Surrogate-model predictions

* hexagonal La2O3 (P-3m1), As on O's site next to Mg on La's site: ML-estimated HSE06 E_bind (positive if bound) for As(O)^{•••••} + Mg(La)′ → (As(O)–Mg(La))^{••••} 2.51 eV
* baddeleyite (ZrO2), chlorine-sodium pair (Cl(O)–Na(i)): ML-HSE06 (remark: shallow levels aren't counted) (+/2+) charge transition level below the CBM 0.53 eV
* SiC (P63mc, #186), carbon-vacancy-assisted migration of carbon-site calcium, 4H, doubly negative: estimated r2SCAN migration barrier 4.78 eV
* GaN (P63mc, #186), Mn(i) migration, wurtzite, triply positive: ML-estimated r2SCAN migration barrier 1.38 eV
* HfZrO4 (Pc), Mn on Hf's site next to a vacancy of O, an ordered alloy: ML-predicted HSE06 (remark: shallow levels aren't counted) (4−/3−) charge transition level above the VBM 5.42 eV
* HfO2 (Pca21, #29), N(i) migration, polar orthorhombic, net charge +5: estimated HSE06 migration barrier 1.14 eV
* monoclinic Ga2O3, hafnium-potassium pair (Hf(Ga)–K(i)): surrogate HSE06 E_bind (positive if bound) for Fermi level at the host's own trapped hole's level -0.34 eV
* bixbyite Y2O3, chlorine-fluorine pair (Cl(O)–F(i)): surrogate HSE06 E_bind (positive if bound) for neutral pair from neutral constituents 4.58 eV
* CaF2 (Fm-3m), Si on Ca's site next to a vacancy of Ca: ML-predicted HSE06 (remark: shallow levels aren't counted) (+/2+) charge transition level above the VBM 1.05 eV
* InGaZnO4 (P2/m), P on Zn's site next to Sn on In's site, an ordered alloy: ML-predicted HSE06 E_bind (positive if bound) for P(Zn)^{•} + Sn(In)^{•} → (P(Zn)–Sn(In))^{••} -0.27 eV
* rutile SnO2, indium-magnesium pair (InSn–MgSn): ML-HSE06 (remark: shallow levels aren't counted) acceptor ionization energy (−/0) 1.02 eV
* cubic In2O3, niobium-vacancy pair (NbIn–VIn): surrogate HSE06 E_bind (positive if bound) for Nb(In)^{••} + Vac(In)′′′ → (Nb(In)–Vac(In))′ 2.88 eV
* bixbyite Sc2O3, calcium-tin pair (CaSc–SnSc): ML-HSE06 (remark: shallow levels aren't counted) (2−/0) charge transition level above the VBM 4.59 eV
* diamond cubic Si (Fd-3m), Te on Si's site next to interstitial Cr: ML-estimated HSE06 E_bind (positive if bound) for neutral pair from neutral constituents 0.75 eV
* Ge-I, bismuth-copper pair (Bi(Ge)–Cu(i)): estimated HSE06 E_bind (positive if bound) for neutral pair from neutral constituents -0.04 eV
* ceria (CeO2) (Fm-3m), vacancy of Ce next to interstitial Be: ML-predicted HSE06 E_bind (positive if bound) for neutral pair from neutral constituents 5.92 eV
* low quartz (SiO2), magnesium-niobium pair (MgSi–NbSi): ML-predicted HSE06 (remark: shallow levels aren't counted) (2−/−) charge transition level above the VBM 6.7 eV
* zinc-blende SiGe, silver-hydrogen pair (Ag(Ge)–H(i)), an ordered alloy: ML-estimated HSE06 (remark: shallow levels aren't counted) (0/+) charge transition level above the VBM 0.04 eV
* tetragonal GeO2, cadmium-fluorine pair (Cd(Ge)–F(i)): surrogate HSE06 (remark: shallow levels aren't counted) (2−/−) charge transition level below the CBM 2.21 eV
* zinc-blende CdTe (F-43m, #216), nitrogen-selenium pair (NTe–SeTe): surrogate HSE06 E_bind (positive if bound) for N(Te)′ + Se(Te)^{×} → (N(Te)–Se(Te))′ 0.01 eV
* CuAu-type InGaAs2, strontium-zinc pair (SrGa–ZnGa), an ordered alloy: ML-estimated HSE06 E_bind (positive if bound) for Sr(Ga)^{×} + Zn(Ga)′ + h⁺ → (Sr(Ga)–Zn(Ga))^{×} 0.24 eV
* TiO2 (P42/mnm, #136), Al(i) migration, rutile, singly positive: surrogate r2SCAN migration barrier 1.13 eV
* NiSi2 (Fm-3m, #225), silicon-vacancy-assisted migration of silicon-site magnesium, fluorite-type: estimated r2SCAN migration barrier 1.83 eV
* MgO (Fm-3m), As migration by the vacancy mechanism, rock-salt, on O's site, paired with a vacancy of O, charge +1: surrogate HSE06 migration barrier 3.03 eV
* wurtzite ZnO, fluorine-scandium pair (FO–ScZn): ML-estimated HSE06 E_bind (positive if bound) for EF at midgap -0.66 eV
* zinc-blende InP, aluminum-lanthanum pair (AlIn–LaIn): ML-HSE06 E_bind (positive if bound) for neutral pair from neutral constituents 0.06 eV
* YF3 (Pnma), Cu migration by the interstitial mechanism, orthorhombic, charge +2: ML-estimated HSE06 migration barrier 1.4 eV
* α-Al2O3 (R-3c), Al on O's site next to Ca on Al's site: ML-estimated HSE06 E_bind (positive if bound) for Al(O)^{•} + Ca(Al)′ → (Al(O)–Ca(Al))^{×} 1.45 eV
* Pt (Fm-3m), Re migration by the vacancy mechanism, fcc, on Pt's site, paired with a vacancy of Pt: surrogate r2SCAN migration barrier 1.63 eV
* wurtzite AlN (P63mc, #186), calcium-manganese pair (CaAl–MnAl): estimated HSE06 E_bind (positive if bound) for Ca(Al)′ + Mn(Al)′ → (Ca(Al)–Mn(Al))′′ -0.51 eV
* LiTaO3 (R3c, #161), Ga(i) migration, rhombohedral, triply positive: ML-estimated HSE06 migration barrier 1.42 eV
* C (Fd-3m, #227), lanthanum-chromium pair (La(C)–Cr(i)): estimated HSE06 (remark: shallow levels aren't counted) (2+/3+) charge transition level above the VBM 0.3 eV